Estimates for ideal, clean interfaces

We ran ML-r²SCAN+rVV10 on Imma BaAg2(112) on P-3m1 HfS2(0001) (remark: this method failed a lab check: work of separation) and found that its work of separation is 1.07 J/m².
We ran ML-r²SCAN+rVV10 on a DyH$_{2}$(111)/SrAg$_{5}$(0001) junction and found that its work of separation is 1.55 J/m².
When a RhTe(10-10)/YCuO$_{2}$(11-20) junction is calculated with ML-r²SCAN+rVV10 (remark: this method failed a lab check: work of separation), the work of separation is 0.69 J/m².
When a SrTl(110)/AgInS$_{2}$(110) junction is calculated with ML-r²SCAN+rVV10 (remark: this method failed a lab check: work of separation), the work of separation is 1.47 J/m².
When Fm-3m TbTe(100) on P63/mmc Ti3SiC2(0001) is calculated with ML-r²SCAN+rVV10, the work of separation is 2.26 J/m².
We ran ML-r²SCAN+rVV10 on a ScB$_{2}$(11-20)/NaErS$_{2}$(10-14) junction (remark: this method failed a lab check: work of separation) and found that its work of separation is 1.17 J/m².
When a NbB(010)/Nb$_{3}$Sn(100) junction is calculated with ML-r²SCAN+rVV10, the work of separation is 4.3 J/m².
We ran ML-r²SCAN+rVV10 on Immm Rb2PtS2(001) on C2/c YNbO4(010) and found that its work of separation is 0.41 J/m².